- Mg1 Se8 Zn7 [P3m1], temperature: 300: ML-r2SCAN direction-averaged phonon thermal conductivity of the isotopically pure crystal at room temperature from the Boltzmann transport equation with r2SCAN 13.4 W m⁻¹ K⁻¹
- Bi2 In4 S9 [P-3c1], H_i center, in the growth that favours it most: ML-r2SCAN with HSE06 band edges (remark: further charges may be stable) formation energy ΔE_f with the Fermi level at the center of the bandgap 0.90 eV
- N4 O5 Si5 Zr3 [P-1], V_O center: ML-r2SCAN with HSE06 band edges (remark: further charges may be stable) (+/0) charge transition level above the VBM 0.42 eV
- Cl3 F1 Ru1 [Pmma]: ML-r2SCAN+rVV10 heat of formation -1.05 eV per atom
- Ba1 Sc5 Zn4 [P4/mmm], Ba and Sc on each other's sites, charge: 0: ML-r2SCAN close anti-site pair energy 1.67 eV
- Ce3Al [Pm-3m]: ML-r2SCAN rigidity modulus 29.5 GPa
- Fr2K2OI2 [I4/mmm]: ML-r2SCAN+rVV10 heat of formation -1.53 eV per atom
- a-Ti0.8Al0.2O0.76N0.76: ML-r2SCAN (remark: a learned potential made the glass) low-frequency dielectric constant 30.1